Estimates, from a fitted model

# ML-estimated Debye temperature [K]; ML-estimated ΔH_f [eV/atom]; ML-estimated coefficient of thermal conductivity [W/(m K)]; ML-estimated mean atomic volume [Å³]
Bi2Ru0.2Pd0.8 (space group C2/m): 149 -0.16 11.1 25
TbOs4Sb12: 265 -0.23 2.58 23
Ba0.92Sb9.37Ni4Sn2.63: 253 -0.31 12.6 24
Be1.85Zn0.15SiO4: 882 -3.10 12.9 9.1
Ca0.34Sr0.66Pd3P: 230 -0.85 15.3 17.4
Fe1.8522Mn0.0378Co0.9Pd0.21P: 400 -0.39 6.7 11.7
SiPt2Mg7: 341 -0.52 25.6 18.9
PtSb1.83Sn0.17 (space group Pnnm): 259 -0.49 3.11 23
YFe5Ge3O15: 559 -2.05 4.58 11.1
Sr2AlZnAsO3: 402 -2.44 2.39 15.9
InIrSe: 246 -0.44 5.1 19.8
SbTe2: 157 -0.08 6.0 32
BReTa: 433 -0.57 27.2 12.4
Y2Mn5C3 (space group P4/mbm): 461 -0.35 8.4 12.9
Co0.89Ni0.11Sb3 (space group Im-3): 302 -0.15 6.4 23
Hg0.83Fe1.17: 223 0.13 13.3 15.7
CsZrAgTe3: 141 -0.94 0.471 33
NdCuSeO: 274 -2.16 2.22 17.5
B0.1Lu1.9S3: 265 -2.18 2.11 22
La(AlRh)2: 253 -0.89 22.5 18.7
Li5Co3Si3: 472 -0.36 25.8 12.8
B2GdRu (space group Pnma): 439 -0.62 12.6 12.7
La2MoSe6: 211 -1.37 1.15 25
Y3Ag: 205 -0.20 1.43 29
ZnHfNi2Bi2: 235 -0.36 2.33 19.5
Sm2V3S6: 332 -1.67 2.08 18.7
ZrAsOsO: 303 -1.52 7.2 15.5
YZnH3SO7 (space group Pnma): 430 -1.98 1.49 10.1
LaCdCu4: 259 -0.19 23.1 16.9
La2MnRuO6 (space group P21/c): 380 -2.71 2.43 12.7
Ti6MnHPtW15: 341 -0.13 18.3 15.2
Er3.92Mn0.08Ru2In0.98Ge4: 267 -0.78 2.59 19.6